Estimated by a model fitted to DFT

compound, method, remark, work of separation [J/m2]
Pa-3 PdAs2(110) on Fd-3m CoCr2O4(110), ML-r²SCAN+rVV10, this method failed a lab check: work of separation, 1.43